Surrogate-model predictions

We ran ML-predicted HSE06 hybrid DFT on the Cd–vacancy pair moving on the Ga sublattice in zinc-blende GaAs (q = -4) and found that its migration barrier is 1.93 eV. When I migration by the vacancy mechanism in GeO2 (P42/mnm) (rutile, on O's site, paired with a vacancy of O, charge +3) is calculated with ML-estimated HSE06 hybrid DFT, the migration barrier is 3.07 eV. When C diffusing interstitially in ordered zinc-blende Si<sub>0.5</sub>Ge<sub>0.5</sub> (q = -1) is calculated with ML-r2SCAN meta-GGA, the migration barrier is 0.74 eV. When Fe diffusing interstitially in orthorhombic Si<sub>2</sub>N<sub>2</sub>O (q = +1) is calculated with surrogate r2SCAN meta-GGA, the migration barrier is 0.46 eV. When the Cd–vacancy pair moving on the C sublattice in diamond-cubic C (q = -4) is calculated with ML-estimated r2SCAN meta-GGA, the migration barrier is 8.34 eV. We ran ML-HSE06 hybrid DFT on Cr diffusing interstitially in hexagonal BN (q = +1) and found that its migration barrier is 0.34 eV. When Cu migration by the vacancy mechanism in ZnTe (F-43m) (zinc-blende, on Zn's site, paired with a vacancy of Zn, charge -2) is calculated with estimated r2SCAN meta-GGA, the migration barrier is 1.27 eV. When Ta diffusing interstitially in hexagonal La<sub>2</sub>O<sub>3</sub> (q = +1) is calculated with ML-r2SCAN meta-GGA, the migration barrier is 1.57 eV. When the As–vacancy pair moving on the O sublattice in monoclinic HfO<sub>2</sub> (q = -1) is calculated with ML-r2SCAN meta-GGA, the migration barrier is 3.3 eV. When Ta diffusing interstitially in rutile SnO<sub>2</sub> (q = +2) is calculated with surrogate r2SCAN meta-GGA, the migration barrier is 1.41 eV. When Te migration by the vacancy mechanism in Y3Al5O12 (Ia-3d) (garnet, on O's site, paired with a vacancy of O, charge -2) is calculated with surrogate HSE06 hybrid DFT, the migration barrier is 4.1 eV. We ran ML-predicted HSE06 hybrid DFT on the Li–vacancy pair moving on the Si sublattice in 3C-SiC (q = +1) and found that its migration barrier is 4.89 eV.